Estimated by a model fitted to DFT

compound  space group  system  method  remark  result
InGaZnO4  P2/m  complex of the Li_Zn substitutional defect and Re at a site normally held by Zn at nearest-neighbour separation, an ordered alloy  ML-predicted HSE06  shallow levels aren't counted  transition level below conduction band (+3/+2) 1.64 eV
zinc-blende CdTe  -  complex of the H interstitial and substitutional Sn on the Cd site at nearest-neighbour separation  ML-HSE06  shallow levels aren't counted  depth of the +3/+1 level below the CBM 1.21 eV
β-Si3N4  -  nearest-neighbor pair of Sn at a Si site and substitutional B on the Si sublattice  ML-predicted HSE06  shallow levels aren't counted  depth of the -1/-3 level below the CBM 1.09 eV
periclase (MgO)  -  complex of a manganese interstitial and interstitial sodium  ML-estimated HSE06  shallow levels aren't counted  transition level below conduction band (+5/+4) 5.95 eV